Estimates for ideal, clean interfaces

## P4/mmm TiAl(001) on Pnma Co2Si(100)
surrogate r2SCAN+rVV10 results
work of separation: 5.52 J m⁻²

## orthorhombic CuTe(001)/orthorhombic V3B4(001) stack
surrogate r2SCAN+rVV10 results
work of separation: 2.07 J m⁻²

## fluorite-type PrH2(111)/CsCl-type NdCd(111) stack
surrogate r2SCAN+rVV10 results
work of separation: 1.55 J m⁻²

## TiO2(110) (P42/mnm)/orthorhombic Si2N2O(110) stack
surrogate r2SCAN+rVV10 results
work of separation: 1.36 J m⁻²